Crystal  Symmetry  System  Method  Remark  Result
NaGaOS  Pmc21  Na and S on each other's sites, charge: 0  ML-r²SCAN  -  energy cost of swapping two nearby atoms 3.94 eV
AcP  Imma  -  ML-r²SCAN  -  predicted band gap E_g 0.12 eV
SrCdOS  P63mc  (21-30) surface  ML-r2SCAN+rVV10  -  surface energy per unit area 0.83 J/m²
amorphous Si0.73Al0.21Sr0.06O1.835  -  -  ML-r²SCAN  a learned potential made the glass  predicted E_g including tail states 4.69 eV
amorphous As0.07Sb0.68Se0.19S0.06  -  -  ML-r2SCAN+rVV10  a learned potential made the glass  modulus of elasticity in tension 28.1 GPa
TiTe2O6  C2/c  (11-1) face, from the bulk band edges  ML-r2SCAN+U  -  ionization potential (IP) 6.71 eV
ZrSn2  Cmcm  neutral Sn vacancy, Sn-rich  ML-r²SCAN  -  ΔE_f 0.93 eV
Cs9InSi3Sb2P6  Fmm2  -  ML-r²SCAN  -  r2SCAN-calculated ε_inf 5.29
amorphous Zr0.53Si0.47  -  -  ML-r²SCAN  a learned potential made the glass; the modulus is about 15% above a fully relaxed glass's  modulus of elasticity in tension 143 GPa
Ag6ZnGe  P4/mmm  -  ML-r²SCAN  -  predicted band gap E_g 0.00 eV
Os2Si3  Pbcn  Ge on Si's site, in the growth that favours it most  ML-r2SCAN with HSE06 band edges  further charges may be stable  defect formation energy with E_F halfway between the VBM and CBM 0.13 eV
Rb2NdSbCl8  C2/m  -  ML-r2SCAN+rVV10  -  effective mass of electrons 1.74 m_0
Ba2PtSe  R-3m  (01-18) face  ML-RPBE  -  N adsorption energy (RPBE) 1.11 eV
Sc3GaB4O12  Cm  As_O, in the growth environment that most promotes this defect  ML-r2SCAN with HSE06 band edges  further charges may be stable  defect formation energy with E_F halfway between the VBM and CBM 4.05 eV
Ti7PC8  Fm-3m  (311) face  ML-RPBE  -  DFT-RPBE CH3 adsorption energy -0.09 eV
CoRe7Ge7Sb  P213  (210) surface  ML-GGA-PBEsol  -  WF 4.72 eV
In0.375Ga0.625As0.375Sb0.625/AlAs0.1875Sb0.8125, pseudomorphic on In0.75Al0.25As(001)  -  -  ML-HSE06 + SOC  this method failed a lab check  ΔE_c (AlAs0.1875Sb0.8125 relative to In0.375Ga0.625As0.375Sb0.625) 0.66 eV
AlGeTe  R-3m  neutral V_Te, under tellurium-rich conditions  ML-r²SCAN  -  ΔE_f 3.22 eV
NaZn2CoMn2O8  P43212  -  ML-r2SCAN+U  -  shear modulus μ 73 GPa
Ba2SnTe4  Pbam  -  ML-r2SCAN+rVV10  -  plasma frequency 0.99 eV
HfCu  Pm-3m  (110) surface  an ML model of the study of adsorption in HSE06+D4 (starting from r2SCAN+rVV10's structures)  -  energy change on hydrogen adsorption using the HSE06 hybrid functional with Grimme's D4 dispersion -1.08 eV
amorphous Sn90Mg10 oxynitride with 20% N  -  -  ML-r2SCAN with HSE06's shift  a learned potential made the glass; this method failed a lab check  predicted Tauc gap 2.15 eV
Hf3GeO8  P-43m  N_O, in the growth environment that most promotes this defect  ML-r2SCAN with HSE06 band edges  further charges may be stable  defect formation energy with E_F halfway between the VBM and CBM 1.90 eV
CsBiO2  P63/mmc  (10-12) face  ML-r²SCAN  -  ionization potential (IP) 3.65 eV